Wherever a method is named below, the value is a machine-learned estimate of what it would give, not a calculation or measurement. Some random noise has been added.

For interstitial Cr attached to a vacancy with three Sn on neighbouring lattice sites in Si (Fd-3m) (remark: all defects neutral), we find the ML-HSE06 stepwise interstitial binding energy to be 2.0 eV.
Based on ML-r2SCAN, the interface segregation energy (referenced to the dopant inside the semiconductor, negative if the best interface site attracts it) for Be occupying one Si site in the interfacial region of Ag3Sb/Si(111) (remark: an idealized interface) is estimated at -1.2 eV.
Question: For As on a host lattice site at the buried interface of RhGe-covered Si(001) (remark: an idealized interface), what is the segregation energy in ML-r2SCAN? Answer: -0.5 eV.
The dopant segregation energy (best interface site relative to the semiconductor interior, negative if the interface is preferred) for one S atom in place of a host Si atom at the plane of contact between amorphous La2O3 and Si(001) (remark: an idealized interface; a learned potential made the glass), according to ML-r2SCAN, is -0.48 eV.
Next is Zr occupying one Si site as a nearest neighbour of a single Cr interstitial in SiGe, where ML-HSE06 puts the binding energy (drop in energy from two distant neutral defects to one neutral pair) at 1.0 eV.
Going by ML-r2SCAN, the relaxed work of separation (cost per unit area of detaching the film, with the impurity on the more favourable face) for the interface between Sn(100) and MnP-type PtSi(111) containing B at 12.8 atoms per nm² (remark: not checked against measurements) should be 1.0 J/m².
